Estimates for ideal, clean interfaces

## Pm-3m YZn(111) on I-4 Ni3P(110)
ML-r2SCAN+rVV10 results
work of separation: 2.92 J/m²

## interface between Au(111) and V₂C(111) (ζ-Fe2N type)
ML-r2SCAN+rVV10 results
remark: this method has passed no lab check, and failed one on pairs that react
work of separation: 2.91 J/m²

## cubic ScAl₃(110) grown on cubic LiI(110)
ML-r2SCAN+rVV10 results
remark: this method failed a lab check: work of separation
work of separation: 0.85 J/m²

## R-3m Ti5Al2C3(0001) on Pnma LaGaO3(100)
ML-r2SCAN+rVV10 results
remark: this method failed a lab check: work of separation
work of separation: 3.62 J/m²

## tetragonal PtS(100) grown on trigonal Nd₂O₂Se(0001)
ML-r2SCAN+rVV10 results
work of separation: 1.23 J/m²

## Fd-3m Ge(111) on Pmn21 Ag3PSe4(010)
ML-r2SCAN+rVV10 results
work of separation: 1.06 J/m²

## rhombohedral LaCuO₃(11-20) grown on cubic PbTiO₃(110)
ML-r2SCAN+rVV10 results
remark: this method failed a lab check: work of separation
work of separation: 2.85 J/m²

## tetragonal Ni₂B(110) grown on cubic BaSnO₃(100)
ML-r2SCAN+rVV10 results
remark: this method failed a lab check: work of separation
work of separation: 2.18 J/m²

## Fm-3m Ag(110) on I4/mcm BaTe2(112)
ML-r2SCAN+rVV10 results
remark: this method failed a lab check: work of separation
work of separation: 1.01 J/m²

## tetragonal MoO₂(100) grown on rhombohedral Fe₂O₃(01-12)
ML-r2SCAN+rVV10 results
remark: this method failed a lab check: work of separation
work of separation: 2.09 J/m²

## interface between K(110) and CeO₂(111) (fluorite type)
ML-r2SCAN+rVV10 results
remark: this method failed a lab check: a work of adhesion's change between two substrates
work of separation: 1.03 J/m²

## I4/mmm Pt2Si(101) on R-3m RbHoO2(10-14)
ML-r2SCAN+rVV10 results
remark: this method failed a lab check: work of separation
work of separation: 1.05 J/m²

## Fddd TiGe2(001) on R-3 MgTiO3(0001)
ML-r2SCAN+rVV10 results
remark: this method failed a lab check: work of separation
work of separation: 1.08 J/m²

## P4/mbm V3B2(110) on I4/mcm CuAl2(101)
ML-r2SCAN+rVV10 results
work of separation: 4 J/m²

## cubic HoTl(110) grown on cubic TiN(100)
ML-r2SCAN+rVV10 results
work of separation: 1.67 J/m²

## hexagonal WN(10-10) grown on cubic Pd(111)
ML-r2SCAN+rVV10 results
work of separation: 2.05 J/m²

## orthorhombic PtSi(101) grown on hexagonal Ti₂AlC(0001)
ML-r2SCAN+rVV10 results
work of separation: 4.51 J/m²

## I4/mmm TiAl3(112) on Imm2 Cu2GeTe3(101)
ML-r2SCAN+rVV10 results
work of separation: 1.64 J/m²

## cubic Ir(111) grown on cubic NaCl(100)
ML-r2SCAN+rVV10 results
remark: this method failed a lab check: work of separation
work of separation: 0.53 J/m²

## hexagonal YSi₂(11-20) grown on tetragonal Ba₂ZrO₄(110)
ML-r2SCAN+rVV10 results
remark: this method failed a lab check: work of separation
work of separation: 1.12 J/m²

## SiO₂(001) [I-42d] grown on rhombohedral NaYS₂(10-14)
ML-r2SCAN+rVV10 results
work of separation: 1.23 J/m²

## hexagonal InGaO₃(10-10) grown on rhombohedral NaYS₂(0001)
ML-r2SCAN+rVV10 results
work of separation: 0.67 J/m²

## trigonal SiTe₂(01-11) grown on tetragonal NbP(001)
ML-r2SCAN+rVV10 results
work of separation: 3.22 J/m²

## orthorhombic PdGe(011) grown on tetragonal MgGeP₂(100)
ML-r2SCAN+rVV10 results
remark: this method failed a lab check: work of separation
work of separation: 1.34 J/m²